| Crystal | Space group | Method | Effective mass of electrons [m_0] |
|---|---|---|---|
| F32KNa3Rb8 | #12 | ML-DFT (r2SCAN) | 15.4 |